{"compound": "trigonal SrWON₂", "space_group": "P3₁", "system": "for T = 300 K", "method": "ML-r2SCAN", "isotopically pure lattice thermal conductivity [W/(m K)]": 5.1}
{"compound": "CsP4N7", "space_group": "Pnma", "system": "at 300 K", "method": "ML-r2SCAN", "isotopically pure lattice thermal conductivity [W/(m K)]": 13.4}
{"compound": "monoclinic ScCrF₅", "space_group": "P2₁/m", "system": "for T = 300 K", "method": "ML-r²SCAN+U", "isotopically pure lattice thermal conductivity [W/(m K)]": 2.60}
{"compound": "CdMo4S8", "space_group": "P63/mmc", "system": "temperature: 300", "method": "ML-r²SCAN+rVV10", "mean lattice thermal conductivity with one isotope of each element at 300 K by the Boltzmann equation in r2SCAN [W/(m K)]": 9.4}
{"compound": "triclinic Tl₂BiInS₄", "space_group": "P1̄", "system": "for T = 300 K", "method": "ML-r²SCAN+rVV10", "isotopically pure lattice thermal conductivity [W/(m K)]": 0.72}
{"compound": "rhombohedral Mg₂Co₃CrS₈", "space_group": "R3̄m", "system": "for T = 300 K", "method": "ML-r²SCAN+rVV10", "isotopically pure lattice thermal conductivity [W/(m K)]": 20.4}
{"compound": "rhombohedral Fe₂ScTe₃", "space_group": "R3m", "method": "ML-r²SCAN+rVV10", "mean lattice thermal conductivity with one isotope of each element at 300 K by the Boltzmann equation in r2SCAN [W/(m K)]": 3.8}
{"compound": "Be2TaN3", "space_group": "Imm2", "system": "temperature: 300", "method": "ML-r2SCAN", "mean lattice thermal conductivity with one isotope of each element at 300 K by the Boltzmann equation in r2SCAN [W/(m K)]": 32.3}
{"compound": "orthorhombic AgBiPdSe₃", "space_group": "P2₁2₁2₁", "system": "temperature: 300", "method": "ML-r²SCAN+rVV10", "mean lattice thermal conductivity with one isotope of each element at 300 K by the Boltzmann equation in r2SCAN [W/(m K)]": 0.80}
{"compound": "SrHo2Bi2Te7", "space_group": "P-1", "system": "at 300 K", "method": "ML-r²SCAN+rVV10", "isotopically pure lattice thermal conductivity [W/(m K)]": 1.13}
{"compound": "Cs2NiTe16", "space_group": "P-4b2", "system": "temperature: 300", "method": "ML-r²SCAN+rVV10", "mean lattice thermal conductivity with one isotope of each element at 300 K by the Boltzmann equation in r2SCAN [W/(m K)]": 0.279}
{"compound": "monoclinic ZrTiRh₂Bi₂", "space_group": "Pm", "system": "temperature: 300", "method": "ML-r2SCAN", "mean lattice thermal conductivity with one isotope of each element at 300 K by the Boltzmann equation in r2SCAN [W/(m K)]": 8.4}
{"compound": "monoclinic Ag₂Cu₂TeO₆", "space_group": "C2/m", "system": "for T = 300 K", "method": "ML-r2SCAN", "isotopically pure lattice thermal conductivity [W/(m K)]": 6.1}
{"compound": "monoclinic PbZrO₄", "space_group": "P2/c", "system": "temperature: 300", "method": "ML-r2SCAN", "mean lattice thermal conductivity with one isotope of each element at 300 K by the Boltzmann equation in r2SCAN [W/(m K)]": 8.7}
{"compound": "orthorhombic BaInGaSe₂S₂", "space_group": "P2₁2₁2₁", "system": "for T = 300 K", "method": "ML-r²SCAN+rVV10", "isotopically pure lattice thermal conductivity [W/(m K)]": 1.41}
{"compound": "monoclinic AgAl₉P₄Se₈", "space_group": "C2", "method": "ML-r2SCAN", "mean lattice thermal conductivity with one isotope of each element at 300 K by the Boltzmann equation in r2SCAN [W/(m K)]": 3.8}
{"compound": "orthorhombic Sr₂Mg₃Cr₂NiTeS₈", "space_group": "Imm2", "system": "for T = 300 K", "method": "ML-r2SCAN", "isotopically pure lattice thermal conductivity [W/(m K)]": 1.34}
{"compound": "rhombohedral La₆YAuO₁₂", "space_group": "R3̄", "method": "ML-r²SCAN+rVV10", "mean lattice thermal conductivity with one isotope of each element at 300 K by the Boltzmann equation in r2SCAN [W/(m K)]": 5.0}
{"compound": "Zn2Si2N3P", "space_group": "C2", "method": "ML-r2SCAN", "mean lattice thermal conductivity with one isotope of each element at 300 K by the Boltzmann equation in r2SCAN [W/(m K)]": 39}
{"compound": "tetragonal CrSn₂BiPRhO₁₂", "space_group": "P4̄m2", "system": "for T = 300 K", "method": "ML-r²SCAN+U", "isotopically pure lattice thermal conductivity [W/(m K)]": 6.7}
{"compound": "monoclinic Sr₂SnHfSe₅", "space_group": "C2/m", "system": "for T = 300 K", "method": "ML-r2SCAN", "isotopically pure lattice thermal conductivity [W/(m K)]": 0.88}
{"compound": "hexagonal Tl₃YO₃", "space_group": "P6₃/m", "system": "for T = 300 K", "method": "ML-r2SCAN", "isotopically pure lattice thermal conductivity [W/(m K)]": 1.38}
{"compound": "orthorhombic Mg₄Cd₂SeS₅", "space_group": "Pnma", "method": "ML-r2SCAN", "mean lattice thermal conductivity with one isotope of each element at 300 K by the Boltzmann equation in r2SCAN [W/(m K)]": 5.0}
{"compound": "trigonal LuCuO₂", "space_group": "P3m1", "system": "for T = 300 K", "method": "ML-r2SCAN", "isotopically pure lattice thermal conductivity [W/(m K)]": 11.7}